Crystal, Functional, Remark, Work of separation [J/m²]
"R-3m Bi3Se4(0001) on P4/mmm TiAl(101), fit 3", ML-r²SCAN+rVV10, this method failed a lab check, 2.11
bcc Nb (110) on an orthorhombic YF3 (010) substrate, ML-r²SCAN+rVV10, this method failed a lab check, 0.73